Surrogate-model predictions for possibly hypothetical materials

1. P4mm BaTiO3(100)/Ibam SiS2(010) stack: ML-r²SCAN+rVV10 (remark: this method failed a lab check) work of separation 0.40 J/m²
2. Pnma PbCl2(001)/Pnna GeAsSe(001) stack: ML-r²SCAN+rVV10 (remark: this method failed a lab check) work of separation 0.28 J/m²